Estimated by a model fitted to DFT

ML-predicted r²SCAN+rVV10 predicts that a Fm-3m Co(110)/Fd-3m YRh2(100) junction has a separation work of 3.17 J m⁻².

ML-predicted r²SCAN+rVV10 predicts that a P6_3/mmc RhTe(10-10)/I4_1/amd ScVO4(101) junction (remark: this method failed a lab check: work of separation) has a separation work of 0.35 J m⁻².

ML-predicted r²SCAN+rVV10 predicts that Ga(010) in contact with Ti2N(111) (remark: this method has passed no lab check, and failed one on pairs that react) has an ideal work of separation (W_sep) of 2.35 J m⁻².

ML-predicted r²SCAN+rVV10 predicts that Fm-3m NdS(100) on R-3c InBO3(10-14) (remark: this method failed a lab check: work of separation) has a separation work of 1.59 J m⁻².

ML-predicted r²SCAN+rVV10 predicts that a Pna2_1 BeSiN2(010)/Pnma Sr2Ge(100) junction has a separation work of 1.45 J m⁻².

ML-predicted r²SCAN+rVV10 predicts that a R-3m Bi2Se3(0001)/P6_3/mmc MoS2(0001) junction has a separation work of 0.24 J m⁻².

ML-predicted r²SCAN+rVV10 predicts that a P-6m2 TaN(11-20)/Pm-3m HfRu(110) junction has a separation work of 3.81 J m⁻².

ML-predicted r²SCAN+rVV10 predicts that Sr(111) in contact with C-ended Ti3AlC(001) (remark: this method has passed no lab check, and failed one on pairs that react) has an ideal work of separation (W_sep) of 1.44 J m⁻².

ML-predicted r²SCAN+rVV10 gives a Fd-3m LiZn(110)/Pnma GdAlO3(100) junction (remark: this method failed a lab check: work of separation) a separation work of 1.01 J m⁻².

ML-predicted r²SCAN+rVV10 predicts that an Ama2 Sr2GeSe4(100)/Fd-3m Lu2Sn2O7(110) junction has a separation work of 1.01 J m⁻².

ML-predicted r²SCAN+rVV10 gives RuAl(110) in contact with NaTaO3(010) (remark: this method failed a lab check: a work of adhesion's change between two substrates) an ideal work of separation (W_sep) of 0.79 J m⁻².

ML-predicted r²SCAN+rVV10 predicts that a P4/mmm TiAl(110)/Pm-3m ScRh3(111) junction has a separation work of 4.28 J m⁻².

ML-predicted r²SCAN+rVV10 predicts that a Fm-3m TbAs(100)/Pm-3n V3Sb(110) junction has a separation work of 3.03 J m⁻².

ML-predicted r²SCAN+rVV10 gives Pmmn RuB2(001) on I4/mmm TiH2(101) a separation work of 3.02 J m⁻².

ML-predicted r²SCAN+rVV10 predicts that a P-4m2 InGaSb2(001) [zincblende (100)]/Fdd2 Ba3P4(100) junction has a separation work of 0.84 J m⁻².

ML-predicted r²SCAN+rVV10 gives a Fm-3m Rh(100)/Pna2_1 ZnGeN2(010) junction (remark: this method failed a lab check: work of separation) a separation work of 3.08 J m⁻².

ML-predicted r²SCAN+rVV10 predicts that Zn(0001) in contact with OsO2(110) (remark: this method has passed no lab check, and failed one on pairs that react) has an ideal work of separation (W_sep) of 1.54 J m⁻².

ML-predicted r²SCAN+rVV10 gives Ga(010) in contact with SrMoO4(112) (remark: this method failed a lab check: a work of adhesion's change between two substrates) an ideal work of separation (W_sep) of 0.66 J m⁻².

ML-predicted r²SCAN+rVV10 gives a Pbcn FeAl3Si2(001)/I4_1/amd YSi2(001) junction a separation work of 2.38 J m⁻².

ML-predicted r²SCAN+rVV10 predicts that a Fm-3m Au(110)/P4/nmm PbClF(001) junction (remark: this method failed a lab check: work of separation) has a separation work of 0.51 J m⁻².

ML-predicted r²SCAN+rVV10 gives an I4/mcm Ir3Si(110)/Cmc2_1 Bi2GeO5(100) junction (remark: this method failed a lab check: work of separation) a separation work of 2.82 J m⁻².

ML-predicted r²SCAN+rVV10 predicts that a C2/m Ni3Sn4(20-1)/P-3m1 MgI2(0001) junction (remark: this method failed a lab check: work of separation) has a separation work of 0.27 J m⁻².

ML-predicted r²SCAN+rVV10 predicts that a P2_12_12_1 BaSiO3(001)/Pnma LaGaO3(110) junction has a separation work of 1.14 J m⁻².

ML-predicted r²SCAN+rVV10 gives Cmcm FeAl6(111) on C2/m TiO(001) a separation work of 2.18 J m⁻².